Compound; Symmetry; Theory; R at λ = 450 nm [%]
BaLaSn4; I-4m2; ML-DFT-r2SCAN; 51
Sc2AgPt4Ir; R-3m; ML-DFT-r2SCAN; 53